Machine-learning estimates (not calculations):

Calculations on the CuGa2/GaP (110) interface with ML-r2SCAN meta-GGA yield an energy per unit interface area of 0.86 J/m².
Calculations on the NiSi/ZnTe (001) interface with ML-r2SCAN meta-GGA yield an energy per unit interface area of 1.44 J/m².
With ML-r2SCAN meta-GGA, we obtain for the Mg3La/InP (110) interface an energy per unit interface area of -1.25 J/m².
With ML-r2SCAN meta-GGA, we obtain for the V/CdTe (110) interface an energy per unit interface area of 0.77 J/m².
With ML-r2SCAN meta-GGA, we obtain for the YCu2/CdS (000-1) interface an energy per unit interface area of -1.85 J/m².
With ML-r2SCAN meta-GGA, we obtain for the YH2/Ge (100) interface an energy per unit interface area of 0.15 J/m².
With ML-r2SCAN meta-GGA, we obtain for the TiCr2/ZnS (001) interface an energy per unit interface area of 0.22 J/m².
Calculations on the Zr3Si2/InGaP2 (110) interface with ML-r2SCAN meta-GGA yield an energy per unit interface area of 0.08 J/m².
Calculations on ScGa on Si(110), with segregated Ca with ML-r2SCAN meta-GGA yield an energy per unit interface area of -0.03 J/m².
With ML-r2SCAN meta-GGA, we obtain for the Hf2Ga/ZnS (110) interface an energy per unit interface area of -0.12 J/m².
With ML-r2SCAN meta-GGA, we obtain for the ZrB12/Si (100) interface, with interfacial Ba an energy per unit interface area of 1.16 J/m².
With ML-r2SCAN meta-GGA, we obtain for GdB2 on InGaP2(001) an energy per unit interface area of -0.37 J/m².
Calculations on the Pt3Ga/In2AsP (001) interface with ML-r2SCAN meta-GGA yield an energy per unit interface area of 0.32 J/m².
With ML-r2SCAN meta-GGA, we obtain for the PtTe2/InGaP2 (001) interface an energy per unit interface area of 0.53 J/m².
Calculations on ZrRh3 on AlGaAs2(001) with ML-r2SCAN meta-GGA yield an energy per unit interface area of 0.23 J/m².
Calculations on the Nb5Sb4/GaN (000-1) interface with ML-r2SCAN meta-GGA yield an energy per unit interface area of 1.36 J/m².
Calculations on the HfRh/CdSe (0001) interface with ML-r2SCAN meta-GGA yield an energy per unit interface area of -0.04 J/m².
Calculations on the MgPd/SiGe (100) interface with ML-r2SCAN meta-GGA yield an energy per unit interface area of 0.54 J/m².
Calculations on the In/3C-SiC (110) interface with ML-r2SCAN meta-GGA yield an energy per unit interface area of 1.99 J/m².
With ML-r2SCAN meta-GGA, we obtain for the ErAu2/3C-SiC (110) interface an energy per unit interface area of 2.24 J/m².
With ML-r2SCAN meta-GGA, we obtain for the Co2Si/Ge (111) interface an energy per unit interface area of 1.22 J/m².
Calculations on the TiB/Ga2AsSb (110) interface with ML-r2SCAN meta-GGA yield an energy per unit interface area of 1.26 J/m².
Calculations on the ErS/AlGaSb2 (001) interface with ML-r2SCAN meta-GGA yield an energy per unit interface area of 0.27 J/m².
With ML-r2SCAN meta-GGA, we obtain for the RhGa/ZnTe (110) interface an energy per unit interface area of 1.08 J/m².